# Neural-network predictions for known or invented materials (not first-principles results)

CsZnSn$_{3}$ (Imma), (2 1 1) surface
functional: ML-r2SCAN
r2SCAN-calculated oxygen adsorption energy ΔE_O: -0.1 eV

Tb$_{3}$PGe$_{2}$ (Immm), (0 1 0) surface
functional: an ML model of the study of adsorption in HSE06 (starting from r2SCAN's structures)
hybrid-DFT (HSE06) adsorption energy for *H: -0.4 eV

Co$_{5}$Si$_{3}$ (P6$_{3}$/mcm), (0001) surface
functional: ML-RPBE
E$_{ads}$(N) from RPBE: 0.1 eV

NbVPd$_{2}$Pt$_{2}$Rh$_{2}$ (C2/m), (0 1 0) surface
functional: an ML model of the study of adsorption in HSE06 (starting from r2SCAN's structures)
HSE06 adsorption energy of CO: -1.9 eV

YSi$_{2}$ (yttrium disilicide) (Pnma), (2 1 0) surface
functional: ML-RPBE
E$_{ads}$(N) from RPBE: -0.6 eV

ordered YIr$_{2}$Ga$_{1.5}$Al$_{0.5}$ (P-4m2), (0 0 1) surface
functional: an ML model of the study of adsorption in HSE06+D4 (starting from r2SCAN's structures)
C adsorption energy (HSE06+D4): 2.5 eV

Sc$_{2}$GaSn (P2$_{1}$/m), (1 0 -1) surface
functional: ML-RPBE
E$_{ads}$(Cl) from RPBE: -2.0 eV

Bi$_{3}$Sb$_{2}$Se$_{2}$ (R-3m), (0001) surface
functional: ML-RPBE
RPBE adsorption energy of COOH: 0.2 eV

RhAl (rhodium aluminide) (Pm-3m), (1 1 0) surface
functional: an ML model of the study of adsorption in HSE06+D4 (starting from r2SCAN's structures)
C adsorption energy (HSE06+D4): 3.1 eV

Y$_{3}$Sb$_{2}$As (I4/mmm), (1 1 0) surface
functional: ML-RPBE
RPBE adsorption energy of OH: -0.6 eV

HfCr$_{2}$B$_{2}$ (I4/mmm), (1 1 2) surface
functional: ML-RPBE
RPBE adsorption energy of OH: -1.5 eV

Hf$_{3}$AlGaSn$_{7}$Rh$_{6}$ (C2), (0 0 1) surface
functional: ML-BEEF-vdW, on RPBE's structures
BEEF-vdW hydrogen adsorption energy E$_{ads}$: -0.2 eV

Sm$_{4}$BiCu$_{3}$ (Pmm2), (0 0 1) surface
functional: an ML model of the study of adsorption in HSE06+D4 (starting from r2SCAN's structures)
adsorption energy E$_{ads}$ of CO calculated using HSE06 with the D4 dispersion correction: -1.7 eV

Sn$_{2}$Ir$_{5}$Pd$_{5}$ (C2/m), (0 1 0) surface
functional: an ML model of the study of adsorption in HSE06 (starting from r2SCAN's structures)
hybrid-DFT (HSE06) adsorption energy for *F: 0.3 eV

Hf$_{7}$Hg$_{2}$ (P-3m1), (11-20) surface
functional: ML-RPBE
RPBE adsorption energy of OH: -2.3 eV

Rb2MoO4 (Pmmm), (100) surface
functional: an ML model of the study of adsorption in HSE06+D4 (starting from r2SCAN+rVV10's structures)
H adsorption energy (HSE06+D4): 0.9 eV